# Estimates from a network trained on simulations for possibly hypothetical materials (not first-principles results)

crystal & space group & theory & remark & result \\
\hline
Au(111) on a scheelite-type CaMoO$_4$(001) substrate & - & ML-r2SCAN+rVV10 & this method failed a lab check & reversible work per unit area to separate the interface into two free surfaces 0.45 J/m2 \\
(C$_2$H$_6$)(H$_2$TaO$_4$)$_2$ & P2$_1$/c & ML-r2SCAN+rVV10 & - & CBM effective mass 2.73 m0 \\